Surrogate-model predictions

formula  symmetry  system  method  remark  result
silicon  -  nearest-neighbor pair of a H atom at an interstitial site and a Se_Si substitution  ML-predicted HSE06  shallow levels aren't counted  energy of the +1/0 transition above the valence band top 1.04 eV
rhombohedral LaAlO3  -  1NN complex of W at a site normally held by La with the Ca_La substitutional defect  surrogate HSE06  shallow levels aren't counted  transition level above valence band (-1/-2) 4.91 eV
cubic BN  -  complex of a single Cr interstitial and the B_i defect at nearest-neighbour separation  ML-predicted HSE06  shallow levels aren't counted  +2/+1 ionization level above the VBM 2.46 eV
wurtzite GaN  P63mc  F on N's site next to interstitial N  ML-HSE06  shallow levels aren't counted  transition level above valence band (+2/+1) 0.32 eV
HfO2  Pca21  rhenium atom occupying a hafnium site beside cadmium at a hafnium site  surrogate HSE06  shallow levels aren't counted  transition level above valence band (-4/-5) 5.51 eV
wurtzite BeO  -  nearest-neighbour configuration of Co at an interstitial site and a single N atom replacing O  ML-estimated HSE06  shallow levels aren't counted  transition level above valence band (0/-1) 8.28 eV
β-Ga2O3  -  interstitial N atom adjacent to the Ca_Ga substitutional defect  estimated HSE06  shallow levels aren't counted  (-1/-2) level measured from the valence band maximum 3.24 eV
quartz (SiO2)  P3221  F in place of one O atom beside substitutional As on the O sublattice  estimated HSE06  shallow levels aren't counted  0/-2 level relative to the VBM 6.46 eV
zinc-blende GaAs  F-43m  Sc occupying one Ga site in the first coordination shell of Mn substituting for Ga  estimated HSE06  shallow levels aren't counted  0/-1 ionization level above the VBM 0.38 eV
4H-SiC  -  extra K atom between lattice sites adjacent to a single H interstitial  surrogate HSE06  shallow levels aren't counted  thermodynamic +2/0 level above the valence band 1.33 eV
InGaZnO4  P2/m  nearest-neighbour configuration of P substituting for In and the Ti_Ga substitutional defect, an ordered alloy  ML-predicted HSE06  shallow levels aren't counted  +3/+1 level, VBM-referenced 2.51 eV
rutile TiO2  P42/mnm  Ag on Ti's site next to Na on Ti's site  ML-estimated HSE06  shallow levels aren't counted  -1/-2 level relative to the VBM 0.61 eV
Hf0.5Zr0.5O2 in hafnia's polar orthorhombic form, with Hf and Zr in alternate (001) planes  -  substitutional Zn on the Hf site with substitutional Sr on the Zr site as its nearest neighbour  ML-HSE06  shallow levels aren't counted  ε(-2/-4) above the valence band maximum 1.97 eV
monoclinic ZrO2  -  complex of boron replacing a zirconium atom and titanium replacing a zirconium atom  surrogate HSE06  shallow levels aren't counted  ε(-1/-2) referenced to the valence band edge 3.93 eV
β-Si3N4  -  Te_N-O_i complex  surrogate HSE06  shallow levels aren't counted  ε(+1/0) above the valence band maximum 1.95 eV
hexagonal La2O3  -  Fe substituting for La paired with W replacing a La atom  ML-estimated HSE06  shallow levels aren't counted  energy of the +1/0 transition above the valence band top 3.08 eV